Machine-learning estimates, not calculations

{"formula": "CuInS2(110) covered by Sc5Si3(10-10)", "xc": "estimated r²SCAN+rVV10", "remark": "this method failed a lab check: work of separation", "work of separation [J/m²]": 2.46}
{"formula": "TiSi2(111) (Fddd) covered by TiTc(100)", "xc": "estimated r²SCAN+rVV10", "work of separation [J/m²]": 4.79}
{"formula": "trigonal SiO2(10-10) covered by Nb3Si(100)", "xc": "estimated r²SCAN+rVV10", "remark": "this method failed a lab check: work of separation", "work of separation [J/m²]": 2.97}
{"formula": "RbAlF4(001) covered by LaCu2(0001)", "xc": "estimated r²SCAN+rVV10", "remark": "this method failed a lab check: work of separation", "work of separation [J/m²]": 0.22}